Calculated results with some random noise added

formula & space group & system & functional & remark & E_CBM - E(0/2−) [eV] \\
\hline
monoclinic hafnium(IV) oxide & No. 14 & Si_Hf-S_O complex & approximate HSE06 hybrid DFT & some electrons of S_O–Si_Hf(-2) may be the host's own; a level of S_O–Si_Hf may be missing & 0.63 \\